## a-Nb-Ge-As (40 at.% Ge and 12 at.% As, balance Nb)
ML-r2SCAN+rVV10 results
remark: a learned potential made the glass
formation energy per atom: -0.24 eV/atom

## 1L Sb<sub>2</sub>Te<sub>3</sub> in contact with Td-WTe<sub>2</sub>
ML-r2SCAN+rVV10 with HSE06 band edges results
remark: this method failed a lab check
n-type Schottky barrier: 0.29 eV

## Ba0.5Sr0.5HfO3/BaTiO3 on BaSn0.5Ge0.5O3(001)
an ML model of a dielectric-dependent hybrid+SOC results
remark: this method failed a lab check
conduction-band offset (BaTiO<sub>3</sub> minus Ba<sub>0.5</sub>Sr<sub>0.5</sub>HfO<sub>3</sub>): -2.05 eV

## C<sub>5</sub>H<sub>6</sub>N<sub>4</sub>OCr (C2/c, #15)
ML-r2SCAN+rVV10 results
electron band mass: 9.4 m0

## Pt, dilute limit of Li doping
ML-r2SCAN results
enthalpy of solution from the pure element: -1.60 eV

## Pd (Fm-3m), dilute Te solute
ML-r2SCAN results
enthalpy of solution from the pure element: -0.84 eV

## LaMoN<sub>3</sub> (Pna2<sub>1</sub>, #33), Vac<sub>Mo</sub><sup>0</sup>, in the molybdenum-rich limit
ML-r2SCAN results
E<sub>f</sub>: 6.08 eV

## BaCoTeO<sub>6</sub> (C2, #5)
ML-r2SCAN+U, with HSE06's ε∞ results
low-frequency dielectric constant: 11.2

## cubic Rb<sub>2</sub>O(110) on 2H-CuCrO<sub>2</sub>(11-20)
ML-r2SCAN+rVV10 with HSE06 band edges results
valence-band offset (Rb<sub>2</sub>O minus CuCrO<sub>2</sub>): 0.05 eV

## Ni(LaF<sub>4</sub>)F (C2/c, #15), (110)-oriented surface, from the bulk band edges
ML-r2SCAN+U results
E<sub>vac</sub> − E<sub>VBM</sub>: 7.94 eV

## NaLiCo2S4 (I-4m2)
ML-HSE06 results
estimated band-gap energy: 1.63 eV

## SrNiAl4B2 (P4/mmm)
ML-r2SCAN results
enthalpy of formation: -0.33 eV/atom

## ordered In<sub>1.5</sub>Al<sub>0.5</sub>O<sub>3</sub> (R-3, #148), Mg<sub>Al</sub>, at the defect's most favorable μ limit
ML-r2SCAN with HSE06 band edges results
remark: further charges may be stable
E<sub>form</sub> (E<sub>F</sub> at midgap): 1.38 eV

## PtGe on InGaP2(001)
ML-r2SCAN results
interfacial energy γ: 0.66 J/m²

## a-La-Si-Mg-Ti-O (cation ratio La:Si:Mg:Ti = 48:24:23:5)
an ML model of a learned potential results
density (d): 4.83 g/cm^3

## a-Zn-In-Al-O (cation ratio Zn:In:Al = 49:33:18)
ML-r2SCAN results
remark: a learned potential made the glass
static dielectric constant: 13.1